Q: What does ML-r2SCAN give for a neutral vacancy on the Ge sublattice (V_{Ge}) in LiScPdGe (F-43m) (Ge-rich)?
A: The formation energy is 2.79 eV.

Task: estimate the ML-r2SCAN result for a neutral vacancy on the Ge sublattice (V_{Ge}) in Co7Ge (Fm-3m) (Ge-rich).
Answer: formation energy 1.86 eV

Q: What does ML-r2SCAN give for a neutral Al vacancy in SmAlSn (Pnma) (Al-rich)?
A: The formation energy is 0.61 eV.

Task: estimate the ML-r2SCAN result for a neutral Ge vacancy in Mo2GeC2 (I-4m2) (Ge-rich).
Answer: formation energy 0.21 eV

Q: What does ML-r2SCAN+rVV10 give for a neutral vacancy on the N sublattice (V_{N}) in AlGa2N3 (R-3c) (N-rich)?
A: The formation energy is 3.87 eV.

Q: What does ML-r2SCAN+rVV10 give for a neutral vacancy on the O sublattice (V_{O}) in Ca3MgHg12S12O4 (C2/m) (O-rich)?
A: The formation energy is 2.31 eV.

Q: What does ML-r2SCAN+rVV10 give for a neutral S vacancy in Bi2SnS4 (R-3m) (S-rich)?
A: The formation energy is 1.74 eV.

Task: estimate the ML-r2SCAN result for a neutral Ba vacancy in BaCoAl5 (Cmcm) (Ba-rich).
Answer: formation energy 2.29 eV

Task: estimate the ML-r2SCAN result for a neutral Sr vacancy in Ba2Sr13 (P-1) (Sr-rich).
Answer: formation energy 0.76 eV

Task: estimate the ML-r2SCAN result for a neutral vacancy on the As sublattice (V_{As}) in YAs2 (C2/m) (As-rich).
Answer: formation energy 1.04 eV

Q: What does ML-r2SCAN give for a neutral vacancy on the O sublattice (V_{O}) in magnesium metastannate (MgSnO3) (I4/mcm) (O-rich)?
A: The formation energy is 3.78 eV.

Q: What does ML-r2SCAN give for a neutral vacancy on the Sn sublattice (V_{Sn}) in ordered NiSn0.75Si0.25 (P21/m) (Sn-rich)?
A: The formation energy is 1.62 eV.

Task: estimate the ML-r2SCAN+rVV10 result for a neutral vacancy on the S sublattice (V_{S}) in Pb26BeS27 (R3m) (S-rich).
Answer: formation energy 2.19 eV

Q: What does ML-r2SCAN give for a neutral vacancy on the O sublattice (V_{O}) in Mg3Be5Nb2NiO14 (C2/c) (O-rich)?
A: The formation energy is 6.37 eV.

Task: estimate the ML-r2SCAN+rVV10 result for a neutral vacancy on the Cs sublattice (V_{Cs}) in CsLi2TaSe4 (Ama2) (Cs-rich).
Answer: formation energy 4.39 eV

Q: What does ML-r2SCAN give for a neutral N vacancy in Hf15Ti6Al2N17 (P-3) (N-rich)?
A: The formation energy is 2.65 eV.